# Machine-learning estimates for known or invented materials

ML-r2SCAN+rVV10 with HSE06 band edges gives a F_Te center in digallium pentatelluride (space group I4/m, no. 87) (optimal growth conditions for forming the defect) (remark: further charges may be stable) a formation energy with Fermi level in mid gap of 1.49 eV.